A fitted model's guesses for known or invented materials.

Crystal	Method	Remark	E_v(first layer) - E_v(second layer) [eV]
In0.125Ga0.875Sb/Al0.4375Ga0.5625Sb on Al0.0625Ga0.9375Sb(001)	ML-HSE06+SOC	this method failed a lab check	0.2